Surrogate-model predictions

Pm3̄m Sc₃InN (110)/Im3̄m lithium (110) stack by estimated r2SCAN+rVV10 -> interface separation energy 1.58 J m-2
P6/mmm iron monostannide (0001)/Pm3̄m ScRh₃ (111) stack by estimated r2SCAN+rVV10 -> interface separation energy 4.17 J m-2
P4/nmm TaMoN (001)/Im3̄m lithium (100) stack by estimated r2SCAN+rVV10 -> interface separation energy 1.55 J m-2
P3̄m1 silver subfluoride (101̄0)/I4/mmm Gd₂BiO₂ (001) stack by estimated r2SCAN+rVV10 -> interface separation energy 3.23 J m-2
Fm3̄m dirhodium phosphide (110)/P6/mmm LaZn₅ (0001) stack by estimated r2SCAN+rVV10 -> interface separation energy 2.97 J m-2
P2₁/m molybdenum ditelluride (001)/Fm3̄m magnesium stannide (111) stack by estimated r2SCAN+rVV10 (remark: this method failed a lab check: work of separation) -> interface separation energy 0.59 J m-2
Fd-3m LiGa(111) on I4/mcm Ta2Ni(110) by estimated r2SCAN+rVV10 -> interface separation energy 3 J m-2
Pnma yttrium orthoaluminate (100)/Ia3̄ indium oxide (110) stack by estimated r2SCAN+rVV10 -> interface separation energy 1.99 J m-2
Cmcm LaRh (010)/Fm3̄m neodymium monosulfide (100) stack by estimated r2SCAN+rVV10 -> interface separation energy 1.54 J m-2
Fm3̄m PtSn₂ (111)/Pm3̄m PrMg (100) stack by estimated r2SCAN+rVV10 -> interface separation energy 2.23 J m-2
Pmmn Cu₃Al (100)/R3̄m Bi₃Se₄ (0001) stack by estimated r2SCAN+rVV10 -> interface separation energy 0.83 J m-2
Im3̄m niobium (100)/P6₃/mmc zirconium (101̄0) stack by estimated r2SCAN+rVV10 -> interface separation energy 4.02 J m-2
P6̄2m tantalum nitride (112̄0)/P4/mmm manganese aluminum (001) stack by estimated r2SCAN+rVV10 -> interface separation energy 3.5 J m-2
ruthenium (0001)–C40-type niobium disilicide (0001) interface by estimated r2SCAN+rVV10 (remark: this method has passed no lab check, and failed one on pairs that react) -> work of interfacial separation per unit area 4.84 J m-2
R-3m B6P(0001) on P63/mmc MgMoN2(0001) by estimated r2SCAN+rVV10 -> interface separation energy 2.1 J m-2
Pnma Ir₂Si (001)/P4₂/mnm tin dioxide (100) stack by estimated r2SCAN+rVV10 (remark: this method failed a lab check: work of separation) -> interface separation energy 1.84 J m-2